CeNiSb [F-43m, No. 216]; ML-hybrid DFT (HSE06); estimated band gap 0.7 eV
LaMnInSe3 [Pnma, No. 62]; ML-hybrid DFT (HSE06); estimated band gap 1.9 eV
RaAl(BO3)F2 [Cmmm]; ML-DD-r²SCANH with spin-orbit coupling; estimated band gap 9.9 eV
Hf3VGaGe3Se11 [P-6m2, No. 187]; ML-hybrid DFT (HSE06); estimated band gap 0.6 eV